# Surrogate-model predictions for materials that may not exist

Formula; Space group; Theory; Remark; Highest zone-center phonon frequency [cm⁻¹]
NaPuF6; R-3; ML-r2SCAN meta-GGA; without LO-TO splitting; 585
AcAlTeO6; P-31c; ML-r2SCAN meta-GGA; without LO-TO splitting; 754
Gd2CuSiO6; R3; ML-HSE06 hybrid DFT; without LO-TO splitting; 793
Na2Pd12O25; P1; ML-HSE06 hybrid DFT; without LO-TO splitting; 718
Ba2PrInSe5; Cmc21; ML-r²SCAN+rVV10; without LO-TO splitting; 241
Ba3Ni2O6; R-3c; ML-r²SCAN+U; without LO-TO splitting; 574
Li2CaZrNb2W3O18; P1; ML-r2SCAN meta-GGA; without LO-TO splitting; 958
PbCo(SeO4)2; Cm; ML-r²SCAN+U; without LO-TO splitting; 903
Zr2SnO6; Pbcn; ML-r2SCAN meta-GGA; without LO-TO splitting; 772
CaSn3Cl8; R-3m; ML-r²SCAN+U+rVV10; without LO-TO splitting; 254
Rb2GaAlF6; Fm-3m; ML-r²SCAN+rVV10; without LO-TO splitting; 574
Ca6Co3GaO12; C2; ML-r²SCAN+U; without LO-TO splitting; 650
CaRh2Ge2; I4/mmm; ML-r2SCAN meta-GGA; without LO-TO splitting; 269
Rb2Te; Pnma; ML-r²SCAN+rVV10; without LO-TO splitting; 112
ferropseudobrookite (FeTi2O5); -; ML-r²SCAN+U; without LO-TO splitting; 772
Eu2H3F; P-3m1; ML-r2SCAN meta-GGA; without LO-TO splitting; 1071
Bi2MnF12; P1; ML-r²SCAN+U; without LO-TO splitting; 670
SrAlIn3; P1; ML-r2SCAN meta-GGA; without LO-TO splitting; 260
Fe4IrAu3; R-3m; ML-r2SCAN meta-GGA; without LO-TO splitting; 238
Cs2BaPbF6; P21/c; ML-r2SCAN meta-GGA; without LO-TO splitting; 374
Ca2CoMoN; Fmm2; ML-r2SCAN meta-GGA; without LO-TO splitting; 701
Ba3Cr2S6; R-3c; ML-r2SCAN meta-GGA; without LO-TO splitting; 336
Y5Zn2Si5N9O6; Pbcm; ML-HSE06 hybrid DFT; without LO-TO splitting; 1064
CuHF3; P21/c; ML-r2SCAN meta-GGA; without LO-TO splitting; 2786
SrGdGaAs2O; P2/c; ML-r2SCAN meta-GGA; without LO-TO splitting; 511
MgPd2Si2; I4/mmm; ML-r2SCAN meta-GGA; without LO-TO splitting; 425
MgRaF4; P-1; ML-r2SCAN meta-GGA; without LO-TO splitting; 515
NiV2O6; P2/m; ML-r²SCAN+U; without LO-TO splitting; 949
Y4CuO7; C2/m; ML-r2SCAN meta-GGA; without LO-TO splitting; 627
Sn2H3Cl; P-3m1; ML-r2SCAN meta-GGA; without LO-TO splitting; 1910
Ge3Si2O(PO4)6; P-31c; ML-r2SCAN meta-GGA; without LO-TO splitting; 1331
Cd2SiO4; Pnma; ML-HSEsol; without LO-TO splitting; 983